Surrogate-model predictions

| Crystal | Theory | Remark | Work of separation [J/m²] |
|---|---|---|---|
| Ga(010)/LiYF4(112) (scheelite structure) interface | ML-estimated r2SCAN+rVV10 | this method failed a lab check: a work of adhesion's change between two substrates | 0.3 |